Machine-learning estimates

Calculations on Sr3Cr(BO3)3 in R-3 with ML-r²SCAN+U yield a logarithmic volume derivative of the magnetic moment of 0.1.